These calculated values have been blurred a little, so none is exact

compound & symmetry & case & method & remark & result \\
\hline
wurtzite GaN & - & In on Ga's site next to interstitial H & approximate HSE06 & - & binding energy when E_F lies at mid-gap 0.16 eV \\
HfZrO4 & Pc & N_O-Ti_Hf complex, an ordered alloy & approximate HSE06 & - & stabilization energy of the pair in N_O(-1) + Ti_Hf(0) → N_O–Ti_Hf(-1) 0.46 eV \\
diamond cubic Si & Fd-3m & Au on Si's site next to S on Si's site & approximate HSE06 & - & equilibrium binding energy at the conduction band's bottom 1.83 eV \\
zinc-blende GaAs & - & 1NN complex of Sn occupying one Ga site with the Ga-on-As substitution & approximate HSE06 & Ga_As–Sn_Ga(0) can rearrange into a lower defect & charge-conserving binding energy for Ga_As(-1) + Sn_Ga(+1) → Ga_As–Sn_Ga(0) 0.61 eV \\
crystalline InGaZnO4, with Ga and Zn ordered in rows & - & Hf on In's site next to a vacancy of Ga & approximate HSE06 & Hf_In–v_Ga can rearrange into a lower defect; the host may rearrange around v_Ga(0); v_Ga can rearrange into a lower defect & binding energy, neutral complex from neutral partners 1.44 eV \\
3C-SiC & F-43m & vacancy left by a missing Si atom with one H atom in an interstitial position as its nearest neighbour & approximate HSE06 & v_Si–H_i(+1) can rearrange into a lower defect; v_Si–H_i can rearrange into a lower defect; v_Si can rearrange into a lower defect & reaction energy gain for v_Si(0) + H_i(+1) → v_Si–H_i(+1) 2.78 eV \\
baddeleyite-type HfO2 & - & Al_Hf substitutional defect in the first coordination shell of S substituting for O & approximate HSE06 & the host may rearrange around Al_Hf–S_O(+5); Al_Hf–S_O(+5) may not be converged; the host may rearrange around S_O(+6); S_O(+6) may not be converged; a level of Al_Hf–S_O may be missing & binding energy of the pair in charge state +5 3.38 eV \\
zircon (ZrSiO4) & - & one La atom in place of a host Zr atom with F on the O sublattice as its nearest neighbour & approximate HSE06 & - & stabilization energy of the pair in F_O(+1) + La_Zr(0) → F_O–La_Zr(+1) 0.21 eV \\